A fitted model's guesses (not simulated directly):

ML-HSE06+SOC run on In0.25Al0.4375Ga0.3125Sb–AlAs1−xSbx (x = 0.5) heterointerface on a (001) InAs substrate finished: estimated band gap Eg of AlAs0.5Sb0.5 = 1.36 eV
ML-HSE06+SOC run on In0.5Al0.0625Ga0.4375As–In0.3125Ga0.6875As0.0625P0.9375 heterointerface on a (001) GaAs substrate finished: estimated band gap Eg of In0.3125Ga0.6875As0.0625P0.9375 = 1.91 eV
ML-HSE06+SOC run on Al0.0625Ga0.9375As0.4375Sb0.5625–InAs1−xPx (x = 0.75) heterointerface on a (001) AlP substrate finished: estimated band gap Eg of InAs0.25P0.75 = 0.99 eV
ML-HSE06+SOC run on GaAs/In0.9375Al0.0625As on GaAs0.5625Sb0.4375(110) finished: estimated band gap Eg of In0.9375Al0.0625As = 0.496 eV
ML-HSE06+SOC run on InP–In0.8125Ga0.1875As0.1875P0.8125 heterointerface on a (001) InAs substrate finished: estimated band gap Eg of In0.8125Ga0.1875As0.1875P0.8125 = 0.73 eV
ML-HSE06+SOC run on In0.5Al0.5As0.9375Sb0.0625–Al0.4375Ga0.5625As0.5625Sb0.4375 heterointerface on a (110) InP substrate finished: estimated band gap Eg of Al0.4375Ga0.5625As0.5625Sb0.4375 = 1.28 eV
ML-HSE06+SOC run on InxGa1−xSb (x = 0.0625)–InxAl1−xAs (x = 0.0625) heterointerface on a (001) GaSb substrate finished: estimated band gap Eg of In0.0625Al0.9375As = 1.06 eV
ML-HSE06+SOC run on InxGa1−xAs (x = 0.6875)–HgxCd1−xS (x = 0.625) heterointerface on a (001) InP substrate finished: estimated band gap Eg of Hg0.625Cd0.375S = 0.91 eV
ML-HSE06+SOC run on GaAs–In0.5625Al0.4375As0.6875Sb0.3125 heterointerface on a (001) GaSb substrate finished: estimated band gap Eg of In0.5625Al0.4375As0.6875Sb0.3125 = 0.83 eV
ML-HSE06+SOC run on In0.125Ga0.875P/Al0.375Ga0.625P on InP(001) finished: estimated band gap Eg of Al0.375Ga0.625P = 1.03 eV
ML-HSE06+SOC run on GaAs1−xSbx (x = 0.5)–InxAl1−xP (x = 0.5) heterointerface on a (001) InP substrate finished: estimated band gap Eg of In0.5Al0.5P = 1.80 eV
ML-HSE06+SOC run on In0.5Al0.3125Ga0.1875As–In0.25Al0.75As0.1875Sb0.8125 heterointerface on a (001) InP substrate finished: estimated band gap Eg of In0.25Al0.75As0.1875Sb0.8125 = 1.04 eV
ML-HSE06+SOC run on HgxMg1−xTe (x = 0.125)–HgxMg1−xTe (x = 0.625) heterointerface on a (001) CdTe substrate finished: estimated band gap Eg of Hg0.625Mg0.375Te = 0.76 eV
ML-HSE06+SOC run on In0.9375Ga0.0625As0.75P0.25–InxAl1−xAs (x = 0.25) heterointerface on a (001) In0.3125Al0.6875As0.9375P0.0625 substrate finished: estimated band gap Eg of In0.25Al0.75As = 1.94 eV
ML-HSE06+SOC run on Cd0.1875Mg0.8125S0.5Te0.5–GaP1−xSbx (x = 0.875) heterointerface on a (001) Al0.5Ga0.5Sb substrate finished: estimated band gap Eg of GaP0.125Sb0.875 = 0.473 eV
ML-HSE06+SOC run on Al0.25Ga0.75As0.4375Sb0.5625–In0.75Al0.25As0.5P0.5 heterointerface on a (001) In0.5Al0.5As substrate finished: estimated band gap Eg of In0.75Al0.25As0.5P0.5 = 1.38 eV